Estimates, from a fitted model

ML-estimated band-gap energy [eV]
Zn0.2Hg0.8Se | 0.40
Mg3P3N7 | 5.23
Sr0.72Ni0.28O | 2.42
Na3ZnInSiAs4 | 1.41
Na0.94Ag0.06Br | 5.70
Cs9TbMg3Br6Cl12 | 6.37
Fe0.94Si0.06AgS2 | 0.89
Nb0.03Ni0.97O | 3.72
Be0.26Zn0.74O | 4.07
GaNiS3 | 1.25
K2CaMg2Cd2P4 | 1.76
Sr2NbScS6 | 1.24
Li2Se0.96Ni0.04 | 2.89
Zn3As0.34Sb1.66 | 0.48
Cs2H6PtO6 (space group P-3) | 2.86
Zn0.0388Pt0.9312S2 | 0.93
BaHgSnSe4 (space group Ama2) | 2.21
Cs2GeB4S9 | 3.14
Li2Se2S2O11 | 5.00
Na2.7Ag0.3CoPCO7 (space group P21/m) | 3.49
SrGe0.32N1.68 | 2.13
Cu0.25Ba0.75O | 1.77
KTb9Hg4Se18 | 1.52
Ag2TeSe0.15S2.85 | 1.72
Cs2SeBr4I2 | 1.76
NaSn0.94Ge0.06As | 0.71
LiB3F10 | 11.57
AgRhGeS4 | 1.36
Mg0.99Cd0.01Te | 3.53
Sn0.04Ge0.96S | 1.55
Sr3Bi4S9 | 1.08
Y5C1.9B0.1I9 | 1.21